Estimates from a network trained on simulations for possibly hypothetical materials.

a-Si0.78Y0.11Sc0.11O1.89 / an ML model of a learned potential / mass density ρm: 2.62 g/cm^3
Sr3AlP3 in Pnma / ML-r2SCAN+rVV10 / hole effective mass: 1.00 m_0
a-Ge44S32Se24 / ML-r2SCAN+rVV10 (remark: a learned potential made the glass) / per-atom formation energy: -0.18 eV atom⁻¹
Co3In in P63/mmc, no. 194 / ML-DFT-r2SCAN / G: 46.4 GPa
Pa2In3GaCu4 in P4/nmm / ML-DFT-r2SCAN / bulk modulus B: 105 GPa
Ca2GeO4 in P1, no. 1 / ML-HSE06, on the structure from r2SCAN+U / high-frequency dielectric constant (HSE06): 2.95
Y2SrO4 in Imma, no. 74 / ML-DFT-HSE06 / electronic part of the relative permittivity (εel): 3.45
InP in P63mc, no. 186, O_P center / ML-r2SCAN+rVV10 with HSE06 band edges (remark: further charges may be stable) / (0/−) level relative to the valence band maximum: 1.31 eV
Ag3B12As in P312, no. 149 / ML-DFT-r2SCAN / average LTC at 300 K excluding isotope scattering, from r2SCAN Boltzmann transport calculations: 10.7 W/(m·K)
Tl2HgS2 in I4/mmm, no. 139 / ML-r2SCAN+rVV10 / hole effective mass: 0.52 m_0
ZrPd5Al4 in P4/mmm, no. 123 / ML-DFT-r2SCAN / predicted VBM–CBM gap: 0.00 eV
strontium vanadate fluorapatite (Sr5V3O12F), Mo_V center / ML-DFT-HSE06 (remark: further charges may be stable) / (+/0) level relative to the valence band maximum: 4.42 eV
interface between TaNi2Ga and Ge(110) / ML-DFT-r2SCAN / energy per unit interface area: 0.79 J/m^2
Ta2Se–1L-MoSe2 interface / ML-r2SCAN+rVV10 / ideal work of separation (unrelaxed): 0.35 J/m^2
Fm-3m ScAs(100)/R-3 MgPSe3(0001) Schottky contact / ML-r2SCAN+rVV10 with HSE06 band edges (remark: this method failed a lab check) / electron barrier height: 0.63 eV
Zr2Si2AsTe in P4/nmm, no. 129 / ML-DFT-r2SCAN / predicted VBM–CBM gap: 0.00 eV
ordered Sr1.5Ca1.5Nb2O7 in P1, no. 1 / ML-DFT-r2SCAN / plasma frequency ωp: 3.28 eV
Ba3PdNb2O9 in Cm, no. 8 / ML-r2SCAN+U / effective mass of electrons: 1.19 m_0
PbSe in Fm-3m, no. 225, In_Se center / ML-DFT-HSE06 (remark: further charges may be stable) / (0/−) level relative to the valence band maximum: 0.31 eV
amorphous Bi56H44 at 2.042 g/cm³ / ML-r2SCAN+rVV10 (remark: a learned potential made the glass) / modulus of elasticity: 40.2 GPa
Tl2WBr6 in I4/m, no. 87 / ML-r2SCAN+U+rVV10 / hole effective mass: 2.10 m_0
MgSe2 in C2/m / ML-r2SCAN+rVV10 / total (electronic + ionic) dielectric constant: 11.7
HfVTa4 in F-43m, no. 216 / ML-DFT-r2SCAN / plasma frequency ωp: 2.99 eV
Ti3Mo gate electrode on a-HfSiO4 / ML-DFT-r2SCAN (remark: a learned potential made the glass; this method failed a lab check) / gate electrode EWF: 3.97 eV